ML-r2SCAN+U predicts that neutral V_O in Ce3O4Br (space group Cmcm) (O-rich) has a ΔEf of 6.46 eV.
ML-DFT-r2SCAN gives neutral V_O in Ge2(CO2)O2 (space group Aea2) (O-rich) a ΔEf of 3.66 eV.
ML-DFT-r2SCAN predicts that neutral V_S in HgGa4As4S (space group R3m) (S-rich) has a ΔEf of 1.75 eV.
ML-DFT-r2SCAN predicts that a neutral Mn vacancy in Mn2B (space group P-1) (Mn-rich) has a ΔEf of 2.02 eV.